{"formula": "a-In30As18Sb35Te17 (at.%)", "xc": "ML-r²SCAN+rVV10", "remark": "a learned potential made the glass", "elastic modulus (E) [GPa]": 36.1}
{"formula": "Al4Bi2O9(10-1) surface", "sg": "No. 11", "case": "from the bulk band edges", "xc": "ML-HSE06 hybrid DFT", "ionisation energy [eV]": 6.58}
{"formula": "calcium selenogallate (CaGa2Se4)", "sg": "No. 60", "xc": "ML-HSE06 hybrid DFT", "estimated electronic band gap [eV]": 2.71}
{"formula": "In0.5Ga0.5As0.4375P0.5625/GaSb0.1875P0.8125 heterojunction, coherently strained to (001)-oriented GaAs0.375P0.625", "xc": "ML-HSE06 with spin–orbit coupling", "remark": "this method failed a lab check", "conduction band offset of GaP0.8125Sb0.1875 with respect to In0.5Ga0.5As0.4375P0.5625 [eV]": 0.24}
{"formula": "Re3Lu/ZrO2, interfacial oxygen 2 nm⁻²", "xc": "ML-r2SCAN meta-GGA", "remark": "a learned potential made the glass; this method failed a lab check", "eWF [eV]": 3.69}
{"formula": "GeMoO4", "sg": "No. 127", "xc": "ML-r2SCAN meta-GGA", "formation energy [eV atom⁻¹]": -1.87}
{"formula": "cubic TiN (100) on a cubic Lu2O3 (110) substrate", "xc": "ML-r²SCAN+rVV10 with HSE06 band edges", "remark": "this method failed a lab check", "electron Schottky barrier [eV]": 1.49}
{"formula": "crystalline Nb3TiN4/Al2O3, interfacial oxygen 4.5 nm⁻²", "xc": "ML-r2SCAN meta-GGA", "remark": "a learned potential made the glass", "unrelaxed interfacial separation energy per unit area [J m-2]": 3.64}